Learned estimates of DFT results for real and hypothetical materials (not calculations)

MoBaO4 (Pnma, no. 62) (calculated at 300 K) was studied in ML-r2SCAN meta-GGA, where its isotopically pure lattice thermal conductivity equals 0.88 W/(m K).
Within ML-r2SCAN meta-GGA, Ga2CaS4 (Cccm, no. 66) (calculated at 300 K) is found to have an isotopically pure lattice thermal conductivity of 3.06 W/(m K).
Within ML-r2SCAN+U, MnSO3 (P21/c, no. 14) (calculated at 300 K) is found to have an isotopically pure lattice thermal conductivity of 1.43 W/(m K).
Ca2HgTe3 (Pnma) (at 300 K) was studied in ML-r2SCAN+rVV10, where its isotopically pure lattice thermal conductivity equals 0.51 W/(m K).